Task: estimate the ML-HSE06 result for non-crystalline Si19As9S72 (remark: a learned potential made the glass).
Answer: estimated gap without tail states 3.4 eV

Q: What does ML-r2SCAN give for non-crystalline Y0.5Si0.32La0.18O1.166N0.329 (remark: a learned potential made the glass)?
A: The estimated gap with tail states is 3.3 eV.

Q: What does ML-r2SCAN give for amorphous As72Sr28 oxynitride with 35% N (remark: a learned potential made the glass)?
A: The estimated gap with tail states is 2.6 eV.

Task: estimate the ML-HSE06 result for amorphous Y45Si18Se37 (remark: a learned potential made the glass).
Answer: estimated gap without tail states 2.7 eV

Q: What does ML-HSE06 give for non-crystalline 56.2Al2O3-23.4SiO2-10.9TiO2-9.4MgO (mol%) (remark: a learned potential made the glass)?
A: The estimated gap with tail states is 4.6 eV.

Q: What does ML-r2SCAN+D3 give for non-crystalline Te42Se44Sb14 (remark: a learned potential made the glass)?
A: The estimated gap without tail states is 1.0 eV.

Q: What does ML-r2SCAN give for non-crystalline Si0.57Ti0.43O1.286N0.476 (remark: a learned potential made the glass)?
A: The estimated gap with tail states is 2.0 eV.

Task: estimate the ML-r2SCAN result for non-crystalline Ta0.49Si0.42Y0.09O2.008N0.128 (remark: a learned potential made the glass).
Answer: estimated gap with tail states 3.4 eV